Machine-learning estimates, not calculations

ML-r²SCAN+rVV10 run on I-42d CdSiAs2(110) on Pnma Sr2Sn(001) finished: W_sep = 1.14 J/m2